# Predictions of a model fitted to DFT for possibly hypothetical materials

Compound & Method & Remark & Energy per unit area required to separate the layers [J/m^2] \\
\hline
Pd2SbTe2 bilayer & ML-r2SCAN+rVV10 & this method failed a lab check & 0.591 \\
TaFe2Te2 bilayer & ML-r2SCAN+rVV10 & this method failed a lab check & 0.370 \\
CuS2Br bilayer & ML-r2SCAN+rVV10 & this method failed a lab check & 0.271 \\
bilayer Ta2O & ML-r2SCAN+rVV10 & this method failed a lab check & 0.537 \\
bilayer GaTcS4 & ML-r2SCAN+rVV10 & this method failed a lab check & 0.310 \\
bilayer BiAsTe4 & ML-r2SCAN+rVV10 & this method failed a lab check & 0.338 \\
MoZnSeO6 bilayer & ML-r2SCAN+rVV10 & this method failed a lab check & 0.497 \\
bilayer Pd2TlS3 & ML-r2SCAN+rVV10 & this method failed a lab check & 0.501 \\